Rough figures, taken from calculations and perturbed at random.

For the transition level (1+/1-) below Ec of Ga on Zn's site next to a vacancy of In in InGaZnO4 (P2/m, an ordered alloy) (remark: the host may rearrange around Ga_Zn–v_In(+1); Ga_Zn–v_In can rearrange into a lower defect), approximate HSE06 yields 1.3 eV.
For a Σ19(331) grain boundary in Ir with Si in hole 1, the approximate LDA (VASP, on a learned potential's structure, mesh ang: 32) E_seg per defect is about -1.4 eV.
Within approximate HSE06, the acceptor level (0/1-) below Ec for Lu on Hf's site next to Ta on Hf's site in monoclinic HfO2 (P21/c) comes to about 1.02 eV.
Approximate HSE06 E_bind for neutral defects (energy cost of separating the pair) for the Mg_{In}-Mo_{In} complex in bixbyite In2O3 (#206): 2.09 eV.
With approximate r²SCAN+rVV10 with HSE06 band edges, the hole barrier from the film into the substrate for the P21/c La2SiO5(100)/Cmcm La3TaO7(110) interface is about -1.3 eV.
If you need the E_bind for neutral defects (energy cost of separating the pair) for B on Ga's site next to S on N's site in wurtzite GaN (P63mc), approximate HSE06 gives 0.9 eV.
The impurity segregation energy from the bulk obtained with approximate r²SCAN (VASP, relaxed) for boron incorporated in the film on the silicon site surrounded by 4 titanium and 2 silicon atoms (site 2) in sample 14 of silicon contacted with amorphous Ti0.50Si0.50 is -1.24 eV.
Approximate HSE06+SOC hole barrier from the first layer into the second layer for the junction between Al0.9375Ga0.0625As and GaAs on GaAs(001): -0.65 eV.
Approximate HSE06 donor level (1+/0) below Ec for O_{P} in cubic GaP: 0.3 eV.
The approximate r²SCAN+rVV10 with HSE06 band edges hole barrier from the bottom layer into the top layer for the 2D heterostructure WSe2/WSi2N4 (remark: this method failed a lab check: barrier for holes) is -0.69 eV.
Approximate r²SCAN+rVV10 | Fm-3m Li2O(111) grown on R-3m Bi2GeTe4(0001) | work per unit area to separate the interface into two free surfaces | about 0.42 J/m2
Turning to a Σ13(510) boundary in molybdenum decorated with oxygen at interstitial void 1, the approximate r²SCAN (VASP, on a learned potential's structure, cutoff ev: 450, mesh ang: 32, semicore: True) E_seg per defect amounts to about -2.2 eV.
[approximate r²SCAN+rVV10 with HSE06 band edges] The electron barrier from the bottom layer into the top layer for the 2D heterostructure PdS2/MoTeSe is -0.6 eV.
Property: E_bind for (Ge_{In}–Mo_{In})^3+ from Ge_{In}^1+ + Mo_{In}^2+ (energy cost of separating the pair); system: the Ge_{In}-Mo_{In} complex in cubic In2O3; approximate PBE0 value: about -0.4 eV.
Modelling the S_{O}-Y_{Hf} complex in monoclinic HfO2 (#14) (remark: a level of S_O–Y_Hf may be missing) with approximate HSE06, one finds that the E_bind for neutral defects (energy cost of separating the pair) is about 1.6 eV.
Evaluating the E_bind for neutral defects (energy cost of separating the pair) for Ca on Al's site next to Zn on Al's site in wurtzite AlN (P63mc) with approximate HSE06 gives about 0.61 eV.
Next is the Se_{S}-W_{Mo} complex in 2H-MoS2, where approximate r2SCAN puts the E_bind for (Se_{S}–W_{Mo})^0 from Se_{S}^0 + W_{Mo}^0 (energy cost of separating the pair) at -0.6 eV.
